# Machine-learning estimates for possibly hypothetical materials (not first-principles results)

crystal; space group; method; high-frequency dielectric constant
CsAs3O8; #15; ML-HSE; 2.9